Rough figures, taken from calculations and perturbed at random

1. 4H-SiC in P63mc, B on C's site next to S on C's site: approximate HSE06 complex binding energy for Fermi level at the valence band maximum (> 0 is attractive) 0.26 eV
2. α-aluminum oxide in R-3c, F_O-Hf_Al complex: approximate HSE06 complex binding energy for (F_O-Hf_Al)′′ from F_O′ + Hf_Al′ (> 0 is attractive) 2.36 eV
3. m-hafnia, Ba_Hf-Y_Hf complex: approximate HSE06 (remark: the host may rearrange around Ba_Hf–Y_Hf(+2); the host may rearrange around Ba_Hf(+1); a lower state of Ba_Hf(+1) may be missing; the host may rearrange around Y_Hf(+1)) complex binding energy for (Ba_Hf-Y_Hf)^•• from Ba_Hf^• + Y_Hf^• (> 0 is attractive) 0.44 eV
4. wurtzite GaN in P63mc, Ca on Ga's site next to F on N's site: approximate HSE06 complex binding energy for (Ca_Ga-F_N)^• from Ca_Ga′ + F_N^•• (> 0 is attractive) 2.19 eV
5. aluminum nitride, C_N-H_i complex: approximate HSE06 complex binding energy for (C_N-H_i)′′ from C_N′ + H_i′ (> 0 is attractive) -0.34 eV
6. ordered Hf0.5Zr0.5O2 in Pc, H_i-O_i complex, an ordered alloy: approximate HSE06 complex binding energy for (H_i-O_i)^•• from H_i^• + O_i^• (> 0 is attractive) 0.22 eV
7. diamond cubic Si in Fd-3m, interstitial H next to interstitial H: approximate HSE06 complex binding energy for (H_i-H_i)^× from H_i′ + H_i^• (> 0 is attractive) 1.66 eV
8. carbon in Fd-3m, Al_C-O_C complex: approximate HSE06 complex binding energy for (Al_C-O_C)′′ from Al_C′ + O_C′ (> 0 is attractive) 3.07 eV